Neural-network predictions for real and hypothetical materials:

Calculations on the TaAl₃–c-BN (001) interface with ML-r²SCAN with HSE06 band edges (remark: this method failed a lab check) yield an electron barrier height of 2.99 eV.